However they are worded, all statements below give machine-learned estimates of the named method's results, not calculations or measurements. Some random noise has been added.

As for Pt at a site normally held by Zn paired with Ti at a site normally held by Zn at nearest-neighbour distance in zinc-blende ZnTe, the neutral-pair binding energy (positive when the pair is more stable than its separate neutral parts) with ML-estimated HSE06 comes out at 1.5 eV.
The ML-estimated r2SCAN functional places the energy of segregation (dopant at the optimal interface site minus dopant in the semiconductor) for LaGe (relaxed from COD 7222537) on Si(110) with Sn on the Si sublattice at the interface (remark: an idealized interface) at -0.7 eV.
For Sn(100) on Al-ended 211 MAX-type V2AlC(0001) with 1.2e15 atoms/cm² of C where the two meet (remark: this method has passed no lab check, and failed one on pairs that react), ML-estimated r2SCAN+rVV10 gives the work of adhesion (energy per area to part the interface into relaxed surfaces, leaving the impurity where the energy is lower) as 0.7 J/m2.
In the ML-estimated HSE06 description of the 1NN complex of an interstitial Mn atom with Ta at an interstitial site in GaP (F-43m), the defect binding energy (pair and separate parts all uncharged, positive means bound) is 1.8 eV.
For an interstitial Li atom captured by an empty Zn lattice site in ZnS, the neutral complex binding energy at the ML-estimated HSE06 level of theory is 5.0 eV.
The ML-estimated HSE06 number for the defect-pair binding energy of a complex of the C-on-Si substitution and an extra Cr atom between lattice sites at nearest-neighbour separation in Si (Fd-3m) (remark: all defects neutral) is about 0.2 eV.
For a single Zn interstitial as a nearest neighbour of substitutional Si on the O site in Sc2O3 (Ia-3), the ML-estimated HSE06 neutral complex binding energy is about 3.90 eV.
Using ML-estimated HSE06, we find that the pair stabilization energy (energy saved by combining two neutral defects into a neutral complex) for an extra B atom between lattice sites as a nearest neighbour of an extra Au atom between lattice sites in SiGe, ordered as zinc blende (the real alloy is random) is 1.6 eV.
Note that the ML-estimated r2SCAN bulk-to-interface transfer energy (dopant energy at the best interface site minus that in the semiconductor) for an extra W atom between lattice sites at the interface of Si(001) with an overlayer of Tl (hcp) (remark: an idealized interface) is -1.02 eV.
In the case of Au(001)/TiN(001) (rock salt structure) with 7.5e14 atoms/cm² of F between film and substrate (remark: not checked against measurements), the relaxed film-substrate work of separation from ML-estimated r2SCAN is 0.0 J/m2.
